Calculated results with some random noise added

monoclinic hafnia in P21/c, V_O–Si_Hf center | approximate HSE06 | Eb (energy cost of separating the pair) for Si_Hf^1- + V_O^0 ⇌ (Si_Hf–V_O)^1-: 1.01 eV